# Predictions of a model fitted to DFT for materials that may not exist

When a Cl-on-Te substitution (Cl_{Te}) in Bi3AsTe6 (Pm) (optimal growth conditions for forming the defect) is calculated with ML-r2SCAN+rVV10 with HSE06 band edges (remark: further charges may be stable), the formation energy with Fermi level in mid gap is 0.40 eV.
When Ba6Zn3FeSb3Se17 (Cmc21) is calculated with ML-DFT-HSE06, the predicted band gap is 0.45 eV.
When the Mo(110)/LaInO3(001) interface is calculated with ML-r2SCAN+rVV10 (remark: this method failed a lab check), the work of separation is 2.78 J/m².
When a (010)-oriented surface of Ga3NiY2 (Pbca) is calculated with ML-RPBE, the adsorption energy of H by RPBE is -0.49 eV.
We ran ML-DFT-r2SCAN on La3Tb3Y3Mg8 (P63/mmc) and found that its plasma frequency is 1.96 eV.
When amorphous Si38Ga26S18Se18 is calculated with an ML model of a learned potential, the density is 3.62 g/cm³.
We ran ML-r2SCAN+rVV10 with HSE06 band edges on the ZrC(100)–1L GaS interface (remark: this method failed a lab check) and found that its electron barrier is 0.35 eV.
We ran ML-DFT-r2SCAN on Si3PtBi3 (P63/mmc) and found that its predicted band gap is 0.00 eV.